ML estimates for possibly hypothetical materials.

crystal & space group & functional & theoretical density [g/cm³] \\
\hline
C6H6ClN & Pnma & ML-r2SCAN+rVV10 & 1.48 \\